Compound & Symmetry & Functional & Predicted bandgap energy [eV] \\
\hline
Mo3MnNi2N & Imm2 & ML-r2SCAN meta-GGA & 0.00 \\
Ge2TeRh10S & P-1 & ML-r2SCAN meta-GGA & 0.00 \\